# ML estimates for materials that may not exist

## V2Co3Pt in Cmmm, No. 65
ML-r²SCAN results
single-crystal elastic constant C33: 289 GPa

## Sc3RhGa2AlSn2 in Amm2
ML-r²SCAN results
single-crystal elastic constant C33: 175 GPa

## U4GaC2S in P-6m2
ML-r²SCAN results
single-crystal elastic constant C33: 192 GPa

## CuCrRh4Ga2 in P2_12_12, No. 18
ML-r²SCAN results
single-crystal elastic constant C33: 301 GPa